Estimates from a network trained on simulations for possibly hypothetical materials.

ZnZr4Li6Se4S8(010) in #8; ML-DFT-r2SCAN; surface energy: 0.59 J/m2
Mg3P2O8(011) [P21/c]/YCrO3(001) [Pnma] interface; ML-r2SCAN+rVV10 (remark: this method failed a lab check); work of separation: 1.48 J/m²
HgGe2Bi2 in #2; ML-r2SCAN+rVV10; plasma frequency: 3.81 eV
YCu2Si2 in I4/mmm; ML-DFT-r2SCAN; plasma energy in r2SCAN: 5.01 eV